Calculated results with some random noise added

Formula, Case, Method, Remark, Transition level below conduction band (0/-1) [eV]
cubic BN, extra H atom between lattice sites in the first coordination shell of a vacancy on the N sublattice, approximate HSE06, v_N–H_i(-1) can rearrange into a lower defect; v_N–H_i can rearrange into a lower defect, 0.6